Values estimated by a neural network for real and hypothetical materials (not calculations)

Compound  Symmetry  System  Theory  Formation enthalpy [eV]
monoclinic CaPdSi  P2$_1$/c, monoclinic  neutral missing Ca atom (VCa), Ca-rich growth conditions  ML-r2SCAN  2.83